Predictions of a model fitted to DFT for possibly hypothetical materials (not simulated directly).

[ML-RPBE] (001)-oriented HgAuMn surface (No. 38): adsorption energy of O by RPBE = 1.58 eV
[ML-r2SCAN with HSE06's shift] a-Nb22.6B4.6Lu3.7O69 (remark: a learned potential made the glass; this method failed a lab check): predicted Tauc gap = 4.26 eV
[ML-r2SCAN+rVV10] In(101) on AlF3(01−12) (rhombohedral trifluoride structure) (remark: this method failed a lab check): work of separation = 0.26 J/m²
[ML-r2SCAN+rVV10] FeB-structured TiSi(110) covered by Pd(001) (remark: this method failed a lab check): work of separation = 4.26 J/m²
[ML-DFT-r2SCAN] Na/3C-SiC(001) contact: interface energy = 1.79 J/m²
[an ML model of the study of adsorption in HSE06+D4 (starting from r2SCAN's structures)] (130)-oriented ScZr3C surface (No. 63): adsorption energy of H by HSE06+D4 = -1.50 eV
[ML-DFT-r2SCAN] amorphous B69Nb19Si12 oxide (remark: a learned potential made the glass): static dielectric constant = 5.85
[ML-r2SCAN+rVV10] amorphous Si70Ge17Ti13 oxide (remark: a learned potential made the glass): Young's modulus = 59 GPa